{"compound": "Rb2S2O3·H2O", "space_group": "C2/m", "method": "ML-r²SCAN", "static dielectric constant": 5.73}
{"compound": "La2Ge4S2O7", "space_group": "P4/mbm", "method": "ML-r2SCAN and HSE06", "static dielectric constant": 13.7}
{"compound": "Mg2Mn3O8", "space_group": "R-3m", "method": "ML-r²SCAN", "static dielectric constant": 12.6}
{"compound": "CaGaNbO5", "space_group": "C2/c", "method": "ML-r²SCAN", "static dielectric constant": 42.5}